Estimated by a model fitted to DFT

crystal & symmetry & case & functional & migration barrier [eV] \\
\hline
rhombohedral LAO & - & interstitial hafnium diffusion, +2 charge state & ML-HSE06 hybrid DFT & 1.79 \\
3C-silicon carbide & - & interstitial rhenium diffusion, -1 charge state & estimated r2SCAN meta-GGA & 2.07 \\
rutile titanium dioxide & - & interstitial tantalum diffusion, +3 charge state & ML-r2SCAN meta-GGA & 1.73 \\
bixbyite scandia & - & interstitial vanadium diffusion, +2 charge state & ML-estimated r2SCAN meta-GGA & 2.15 \\
diamond-cubic germanium & - & migration of the Hf$_\text{Ge}$–V$_\text{Ge}$ pair, neutral & ML-predicted r2SCAN meta-GGA & 1.77 \\
zinc blende boron arsenide & - & interstitial niobium diffusion, -1 charge state & surrogate r2SCAN meta-GGA & 2.54 \\
LiTaO3 & R3c & Sb migration by the interstitial mechanism, rhombohedral, charge +5 & ML-predicted r2SCAN meta-GGA & 3.77 \\
α-quartz germania & - & interstitial tungsten diffusion, +3 charge state & estimated HSE06 hybrid DFT & 1.39 \\
wurtzite aluminum nitride & - & migration of the Ta$_\text{Al}$–V$_\text{Al}$ pair, -1 charge state & ML-HSE06 hybrid DFT & 2.98 \\
wurtzite zinc oxide & - & interstitial manganese diffusion, +1 charge state & ML-r2SCAN meta-GGA & 0.73 \\
wurtzite beryllium oxide & - & migration of the As$_\text{O}$–V$_\text{O}$ pair, -1 charge state & ML-HSE06 hybrid DFT & 4.99 \\
hcp cobalt & - & migration of the Li$_\text{Co}$–V$_\text{Co}$ pair & estimated r2SCAN meta-GGA & 0.85 \\